Machine-learning estimates, not calculations

We ran ML-r2SCAN+rVV10 on c-BN (111)B grown on zinc-blende AlSb (111)B and found that its work of interfacial separation is 2.24 J m⁻².
When hexagonal LaZn₅ (0001) grown on cubic InSb (111)A is calculated with ML-r2SCAN+rVV10 (remark: this method failed a lab check: work of separation), the work of interfacial separation is 1.43 J m⁻².
We ran ML-r2SCAN+rVV10 on bcc Mo (100) grown on cubic Ca₃BiN (100) (remark: this method failed a lab check: work of separation) and found that its work of interfacial separation is 1.69 J m⁻².
When tetragonal Hf₃Te₂ (001) grown on C15 HfMo₂ (100) is calculated with ML-r2SCAN+rVV10, the work of interfacial separation is 2.06 J m⁻².
When hcp Er (101̄1) grown on orthorhombic Pt₂Ge₃ (100) is calculated with ML-r2SCAN+rVV10, the work of interfacial separation is 3.91 J m⁻².
We ran ML-r2SCAN+rVV10 on tetragonal HfO₂ (100) grown on orthorhombic BiVO₄ (010) and found that its work of interfacial separation is 1.23 J m⁻².
We ran ML-r2SCAN+rVV10 on tetragonal HfO₂ (001) grown on cubic CsCl (110) and found that its work of interfacial separation is 0.45 J m⁻².
When hcp Os (0001) grown on monoclinic NbSb₂ (201̄) is calculated with ML-r2SCAN+rVV10, the work of interfacial separation is 2.91 J m⁻².
We ran ML-r2SCAN+rVV10 on I41md TaAs(103) on Fm-3m NbN(100) and found that its work of interfacial separation is 1.5 J m⁻².
When Cmcm NbB(001) on F-43m ZnTe(110) is calculated with ML-r2SCAN+rVV10 (remark: this method failed a lab check: work of separation), the work of interfacial separation is 1.5 J m⁻².
We ran ML-r2SCAN+rVV10 on I-42d CuPN2(110) on Pnma CuSbS2(001) and found that its work of interfacial separation is 1.03 J m⁻².
We ran ML-r2SCAN+rVV10 on hexagonal WC (112̄0) grown on hexagonal Cd (101̄0) and found that its work of interfacial separation is 2.33 J m⁻².
When bcc Mo (110) grown on tetragonal LaOBr (001) is calculated with ML-r2SCAN+rVV10 (remark: this method failed a lab check: work of separation), the work of interfacial separation is 0.56 J m⁻².
We ran ML-r2SCAN+rVV10 on cubic Ir (100) grown on hexagonal Nb₅N₆ (101̄2) and found that its work of interfacial separation is 3.49 J m⁻².
When trigonal BaMg₂Sb₂ (0001) grown on rhombohedral Bi₂Se₃ (0001) is calculated with ML-r2SCAN+rVV10, the work of interfacial separation is 0.4 J m⁻².
When δ-Ni₂Si (100) grown on trigonal MgI₂ (0001) is calculated with ML-r2SCAN+rVV10 (remark: this method failed a lab check: work of separation), the work of interfacial separation is 0.52 J m⁻².
We ran ML-r2SCAN+rVV10 on hexagonal ScTe (101̄0) grown on hexagonal Hf₅Si₃ (0001) and found that its work of interfacial separation is 1.55 J m⁻².
When P63/mmc Mo2GaC(10-10) on Pm-3m RuAl(110) is calculated with ML-r2SCAN+rVV10, the work of interfacial separation is 2.75 J m⁻².
When trigonal Sc₂C (011̄1) grown on MAX-phase Ti₂GaN (0001) is calculated with ML-r2SCAN+rVV10, the work of interfacial separation is 3.38 J m⁻².
We ran ML-r2SCAN+rVV10 on cubic LaPd₃ (100) grown on tetragonal MgSiAs₂ (001) (remark: this method failed a lab check: work of separation) and found that its work of interfacial separation is 2.7 J m⁻².
When I41md NbAs(101) on Fm-3m Rh(111) is calculated with ML-r2SCAN+rVV10, the work of interfacial separation is 4.09 J m⁻².
When R-3m HgIn(11-20) on Pnma Ir3Si4(100) is calculated with ML-r2SCAN+rVV10, the work of interfacial separation is 1.99 J m⁻².
We ran ML-r2SCAN+rVV10 on fcc Pt (100) grown on tetragonal Tb₂O₂Te (101) (remark: this method failed a lab check: work of separation) and found that its work of interfacial separation is 2.06 J m⁻².
We ran ML-r2SCAN+rVV10 on cubic ScPt₃ (100) grown on bcc Cr (100) and found that its work of interfacial separation is 4.49 J m⁻².
We ran ML-r2SCAN+rVV10 on cubic GaP (100) grown on rhombohedral SrCN₂ (011̄2) and found that its work of interfacial separation is 0.85 J m⁻².
When cubic BaS (100) grown on orthorhombic LiC (011) is calculated with ML-r2SCAN+rVV10, the work of interfacial separation is 0.49 J m⁻².
When tetragonal AgAlSe₂ (101) grown on zinc-blende ZnTe (100) is calculated with ML-r2SCAN+rVV10, the work of interfacial separation is 0.58 J m⁻².
When orthorhombic PtGe (101) grown on orthorhombic Mo₂C (101) is calculated with ML-r2SCAN+rVV10, the work of interfacial separation is 3.45 J m⁻².
When hexagonal WN (101̄0) grown on rhombohedral NaErS₂ (0001) is calculated with ML-r2SCAN+rVV10 (remark: this method failed a lab check: work of separation), the work of interfacial separation is 0.4 J m⁻².
When P6222 TaGe2(0001) on P-3m1 SrMg2As2(0001) is calculated with ML-r2SCAN+rVV10 (remark: this method failed a lab check: work of separation), the work of interfacial separation is 1.2 J m⁻².
When CuAu(101) on C-ended Ti3AlC(111) (antiperovskite structure) is calculated with ML-r2SCAN+rVV10 (remark: this method has passed no lab check, and failed one on pairs that react), the work of separation (WoS) is 2.99 J m⁻².
When hexagonal Nb₂AlC (0001) grown on scheelite-type SrZnF₄ (101) is calculated with ML-r2SCAN+rVV10 (remark: this method failed a lab check: work of separation), the work of interfacial separation is 1.97 J m⁻².